Every entry in this file is a machine-learned estimate of what the listed functional would return, not a calculated or measured result. Some random noise has been added.

The short answer is that the ML-HSE06 binding energy Eb (neutral pair from neutral constituents, positive = bound) for a Mg–Fe defect pair (Mg_In–Feᵢ) in bixbyite indium sesquioxide is about 3.3 eV.
Density functional theory with ML-r2SCAN puts the best-site segregation energy for interstitial Pt at the interface of a-PrYO<sub>3</sub> on Ge(001) (remark: an idealized interface; a learned potential made the glass) at -1.29 eV.
The ML-r2SCAN value of the interfacial work of separation for Ba(110) deposited over 9.6 atoms of C per square nanometre on N-ended Ti<sub>3</sub>AlN(001) (remark: not checked against measurements) is 1.95 J m-2.
Q: What is the ML-HSE06 binding energy of the complex for neutral defects (> 0 is attractive) for the Pd–S complex (Pdᵢ–Sᵢ) in quartz-type GeO₂? A: 3.94 eV.
In ML-r²SCAN+rVV10, the relaxed interfacial work of separation associated with a layer of Al(111) on a substrate of β-silicon nitride-type Si<sub>3</sub>N<sub>4</sub>(10-10) with an amount of S equivalent to 0.64 ML sandwiched between them (remark: this method failed its lab check) is 1.87 J m-2.
Within the ML-r²SCAN+rVV10 approximation, the work of adhesion (energy per area to part the interface into relaxed surfaces, leaving the impurity where the energy is lower) for the K(110)/TiN(110) interface after the addition of C impurities at 5.3e14 cm⁻² (remark: this method has passed no lab check, and failed one on pairs that react) takes the value about 1.6 J m-2.
This section concerns the Ru interstitial placed at the Ru-on-Ge(111) interface (remark: an idealized interface), whose interface segregation energy (referenced to the dopant inside the semiconductor, negative if the best interface site attracts it) in ML-r2SCAN is -1.8 eV.
Evaluating the impurity-modified work of separation for NiAl(110) on HfN(001) with Mn at an areal density of 13.1 nm^-2 trapped beneath the film (remark: this method has passed no lab check, and failed one on pairs that react) with ML-r²SCAN+rVV10 gives 4.3 J m-2.
Modelling the dopant-decorated vacancy Sb4V in α-Ge with the Al_i defect attached with ML-HSE06, one finds that the interstitial trapping energy (energy before capture minus energy after, neutral charge states throughout) is 2.89 eV.
Next is the chromium interstitial adjacent to the iron interstitial (Crᵢ–Feᵢ) in cadmium telluride (CdTe), where ML-HSE06 puts the E_bind for neutral defects (energy cost of separating the pair) at about 3.3 eV.
Turning to Cd(0001) deposited over 2.1e14 atoms/cm² of C on Mo-ended SrMoO<sub>3</sub>(001) (remark: not checked against measurements), the ML-r2SCAN interfacial work of separation amounts to 0.9 J m-2.
In the case of Pd(001) on W<sub>2</sub>C(111) with 9.2e14 O atoms per square centimetre trapped beneath the film (remark: not checked against measurements), the interfacial work of separation from ML-r2SCAN is 1.0 J m-2.
